ML estimates for real and hypothetical materials (not calculations).

BiGa2Se4 [P4/nnc, no. 126], (100) surface plane, from the bulk band edges by ML-HSE06 -> EA 3.91 eV
Be2Si2AsP3 [C2, no. 5], at 300 K by ML-r2SCAN -> thermal-conductivity-weighted median phonon lifetime 113 ps
SnPd2In [P4/mmm, no. 123] by ML-r2SCAN -> ε2 at 633 nm 17.3
C15H16Br3CsO4 [P-1, no. 2] by ML-r²SCAN+rVV10 shifted to the HSE06 gap -> direct absorption onset at α = 1 μm⁻¹ 4.67 eV
TiN (001) bonded to O-terminated delafossite-type PdCoO2 (0001) by ML-r²SCAN+rVV10 (remark: this method failed a lab check) -> adhesion work (no more than twice the surface energy of the metal) 2.82 J m-2
CsHTe [Amm2, no. 38] by ML-r2SCAN -> formation energy per atom including spin-orbit coupling -0.72 eV/atom
MnInP [Pnma, no. 62] by ML-r2SCAN -> maximum integrated spin magnetization within an atomic sphere 3.17 Bohr magnetons
Rb2SiTe2S [P-1, no. 2] by ML-r²SCAN with spin–orbit coupling -> conduction-band spin splitting 0.0 meV